A machine-learned model estimated all of the following values to approximate the stated functional; they are not calculations or measurements. Some random noise has been added.

This section concerns a defect pair of Au on a lattice site and Na on a lattice site in Si, whose binding energy (neutral defects, positive = bound) in ML-predicted HSE06 is 1.6 eV.
Our ML-predicted r²SCAN estimate of the relaxed work of adhesion for a film of Au(001) on SnO2(100) (rutile type) with 0.82 ML of S at the interface (remark: not checked against measurements) is about 0.2 J/m2.
Next is a C interstitial defect paired with a substitutional Ag impurity at the Ti site in rutile (titanium dioxide), where ML-predicted HSE06 puts the binding energy (positive if they attract) (between neutral defects) at 2.82 eV.
Estimated incremental interstitial binding energy for interstitial Ru added to the vacancy-dopant cluster Se3V in Ge (remark: all defects neutral) (ML-predicted HSE06): 1.52 eV.
The entry for the Sn-vacancy pair (Sn_Ce–v_O) in ceria (CeO2) records the ML-predicted HSE06 pair binding energy (positive = bound) for neutral defects as about 1.1 eV.
For a system consisting of interstitial Hf next to interstitial Ru in zinc-blende SiGe (F-43m, an ordered alloy), the ML-predicted HSE06 binding energy (positive if they attract) (between neutral defects) is 1.56 eV.
The ML-predicted HSE06 data give the binding energy (positive if they attract) (between neutral defects) for a S-on-O substitution neighboring a Bi-on-Hf substitution (S$_{O}$–Bi$_{Hf}$) in hafnium silicate (No. 141) as about 0.1 eV.
Applied to gold at a substitutional site next to tungsten at a substitutional site in silicon-I, ML-predicted HSE06 gives the E_b (> 0 is attractive) for neutral defects as 0.37 eV.
